Machine-learning estimates, not calculations

| Crystal | Symmetry | System | Functional | Result |
|---|---|---|---|---|
| molybdenite (MoS2) | P63/mmc, #194 | Ti–Sr defect pair (Ti_Mo–Sr_Mo) | ML-DFT-HSE06 | binding energy (positive if they attract) (Sr_Mo(0) + Ti_Mo(0) → Sr_Mo–Ti_Mo(0)) 0.98 eV |
| 4H-SiC | P63mc, #186 | Pt–Mo defect pair (Pt_Si–Mo_Si) | estimated DFT-HSE06 | binding energy (positive if they attract) (between neutral defects) 1.09 eV |
| bixbyite In2O3 | Ia-3 | Be on In's site next to interstitial Fe | ML-DFT-HSE06 | binding energy (positive if they attract) (Be_In(-1) + Fe_i(+1) → Be_In–Fe_i(0)) 1.3 eV |
| cubic Sc2O3 | Ia-3 | Mg on Sc's site next to P on O's site | surrogate DFT-HSE06 | binding energy (positive if they attract) (Fermi level at mid-gap) 0.58 eV |
| bixbyite Y2O3 | - | vanadium interstitial neighboring the vanadium interstitial | ML-estimated DFT-HSE06 | binding energy (positive if they attract) (vanadium_i(-1) + vanadium_i(0) → vanadium_i–vanadium_i(-1)) 1.06 eV |
| β-Si3N4 | - | C–Li defect pair (C_i–Li_Si) | ML-predicted DFT-HSE06 | binding energy (positive if they attract) (Li_Si(0) + C_i(+2) → Li_Si–C_i(+2)) 3.73 eV |
| α-quartz GeO2 | - | Ti–Si defect pair (Ti_Ge–Si_O) | ML-predicted DFT-HSE06 | binding energy (positive if they attract) (Si_O(+2) + Ti_Ge(0) → Si_O–Ti_Ge(+2)) 0.86 eV |
| monoclinic HfO2 | - | H–P defect pair (H_i–P_O) | estimated DFT-HSE06 | binding energy (positive if they attract) (P_O(+7) + H_i(+1) → P_O–H_i(+8)) -1.3 eV |
| α-SnO | P4/nmm | Be on Sn's site next to F on O's site | ML-DFT-HSE06 | binding energy (positive if they attract) (Be_Sn(0) + F_O(+1) → Be_Sn–F_O(+1)) 0.3 eV |
| wurtzite GaN | - | Li–Li defect pair (Li_i–Li_i) | ML-DFT-HSE06 | binding energy (positive if they attract) (Li_i(+1) + Li_i(+1) → Li_i–Li_i(+2)) -0.29 eV |
| cuprite Cu2O | - | Ta–Lu defect pair (Ta_Cu–Lu_Cu) | ML-estimated DFT-HSE06 | binding energy (positive if they attract) (between neutral defects) 0.08 eV |
| wurtzite AlN | - | Hf–As defect pair (Hf_Al–As_N) | estimated DFT-HSE06 | binding energy (positive if they attract) (between neutral defects) 0.42 eV |
| C | Fd-3m, #227 | W–Mg defect pair (W_C–Mg_C) | surrogate DFT-HSE06 | binding energy (positive if they attract) (Mg_C(-1) + W_C(+2) → Mg_C–W_C(+1)) 5.21 eV |
| zircon (ZrSiO4) | - | H–Y defect pair (H_i–Y_Si) | ML-predicted DFT-HSE06 | binding energy (positive if they attract) (Y_Si(0) + H_i(+1) → Y_Si–H_i(+1)) 0.61 eV |
| c-Si | - | Li–Se defect pair (Li_i–Se_Si) | ML-DFT-HSE06 | binding energy (positive if they attract) (Se_Si(0) + Li_i(+1) + e⁻ → Se_Si–Li_i(0)) 0.54 eV |
| B3 AlAs | - | Si–C defect pair (Si_Al–C_As) | ML-predicted DFT-HSE06 | binding energy (positive if they attract) (Fermi level at the conduction band's bottom) 0.51 eV |
| sinoite (Si2N2O) | - | Cr–S defect pair (Cr_i–S_O) | ML-DFT-HSE06 | binding energy (positive if they attract) (S_O(0) + Cr_i(+1) → S_O–Cr_i(+1)) 0.38 eV |
| rutile SnO2 | - | Zn–Mg defect pair (Zn_Sn–Mg_Sn) | estimated DFT-HSE06 | binding energy (positive if they attract) (between neutral defects) 1.54 eV |
| corundum (Al2O3) | - | C–Be defect pair (C_O–Be_Al) | estimated DFT-HSE06 | binding energy (positive if they attract) (Fermi level at the conduction band's bottom) -0.69 eV |
| zircon-type HfSiO4 | - | Co–Sr defect pair (Co_i–Sr_Hf) | ML-DFT-HSE06 | binding energy (positive if they attract) (Sr_Hf(-1) + Co_i(+2) → Sr_Hf–Co_i(+1)) 2.62 eV |
| ZB GaAs | - | Mn–Mg defect pair (Mn_i–Mg_Ga) | estimated DFT-HSE06 | binding energy (positive if they attract) (between neutral defects) 1.41 eV |
| zinc-blende InP | F-43m | B on In's site next to Zn on In's site | estimated DFT-HSE06 | binding energy (positive if they attract) (between neutral defects) -0.05 eV |
| anatase TiO2 | I41/amd | Cu on Ti's site next to Zn on Ti's site | ML-DFT-HSE06 | binding energy (positive if they attract) (Cu_Ti(-1) + Zn_Ti(-1) → Cu_Ti–Zn_Ti(-2)) 0.56 eV |
| InGaZnO4 | P2/m | Ca on Ga's site next to Li on In's site, an ordered alloy | surrogate DFT-HSE06 | binding energy (positive if they attract) (between neutral defects) 1.11 eV |